Estimates for ideal, clean interfaces

crystal	functional	remark	interfacial work of separation [J/m2]
AlB2-type ThNi₂(0001)/monoclinic CaGa₄O₇(100) interface	ML-estimated r²SCAN+rVV10	this method failed a lab check: work of separation	2.6
fluorite-type PtIn₂(111)/tetragonal Pd₄Se(001) interface	ML-estimated r²SCAN+rVV10	-	3.07